| formula | space group | system | method | defect formation energy E_form of a closely spaced antisite pair [eV] |
|---|---|---|---|---|
| Ru-Nb-Ag compound Ru2NbAg | Fm-3m, #225 | Ag and Nb on each other's sites, charge: 0 | ML-r²SCAN | 0.53 |
| Ba-Ir-Ag compound Ba6IrAg3 | P21/c, #14 | Ir and Ba on each other's sites, charge: 0 | ML-r²SCAN | 3.53 |